Learned estimates of DFT results for known or invented materials (not first-principles results)

We ran ML-r2SCAN+rVV10 on a WSi2(110) contact to single-layer MoTe2 and found that its ideal work of separation (unrelaxed) is 0.99 J/m².